Estimates for ideal, clean interfaces

Formula & Theory & Remark & Work of separation [J/m²] \\
\hline
Imm2 Cu2SnTe3(010) on R-3m Sb(0001) & estimated r²SCAN+rVV10 & - & 0.26 \\
CoAl(110) on Mo2C(110) (ζ-Fe2N structure) & estimated r²SCAN+rVV10 & this method has passed no lab check, and failed one on pairs that react & 3.88 \\
lithium hydride (100) (Fm-3m) on a Ga2AsP(001) (P-4m2) [zincblende (100)] substrate & estimated r²SCAN+rVV10 & - & 0.66 \\
trititanium aluminide (10-10) (P63/mmc) on a CaZn2As2(0001) (P-3m1) substrate & estimated r²SCAN+rVV10 & this method failed a lab check: work of separation & 2.47 \\
nickel nitride (0001) (P6322) on a Rb2Se3(110) (Cmc21) substrate & estimated r²SCAN+rVV10 & this method failed a lab check: work of separation & 1.19 \\
YGa2(11-20) (P6/mmm) on a TiAlN2(001) (P4/mmm) [rock salt (100)] substrate & estimated r²SCAN+rVV10 & - & 1.8 \\
palladium monotelluride (10-11) (P63/mmc) on a molybdenum phosphide (10-11) (P-6m2) substrate & estimated r²SCAN+rVV10 & - & 2.24 \\
Ir2Si(001) (Pnma) on a strontium nitride bromide (0001) (R-3m) substrate & estimated r²SCAN+rVV10 & this method failed a lab check: work of separation & 0.45 \\
Na2PtO2(011) (Immm) on an yttrium oxide (110) (Ia-3) substrate & estimated r²SCAN+rVV10 & - & 1.62 \\
thorium mononitride (100) (Fm-3m) on a MnPd(001) (P4/mmm) substrate & estimated r²SCAN+rVV10 & - & 2.52 \\
ruthenium aluminide (110) (Pm-3m) on a dinickel silicide (101) (Pnma) substrate & estimated r²SCAN+rVV10 & - & 4.41 \\
sodium selenide (110) (Fm-3m) on a tin disulfide (0001) (P-3m1) substrate & estimated r²SCAN+rVV10 & - & 0.29 \\
platinum(111) (Fm-3m) on a Ti6Ge5(110) (Ibam) substrate & estimated r²SCAN+rVV10 & - & 4.84 \\
HfRu(110) (Pm-3m) on a molybdenum ditelluride (001) (P21/m) substrate & estimated r²SCAN+rVV10 & - & 1.8 \\
PdCoO2(01-15) (R-3m) on an indium bismuthide (001) (P4/nmm) substrate & estimated r²SCAN+rVV10 & - & 1.7 \\
Fe3Al2Si4(010) (Cmcm) on a zirconium(0001) (P63/mmc) substrate & estimated r²SCAN+rVV10 & - & 3.49 \\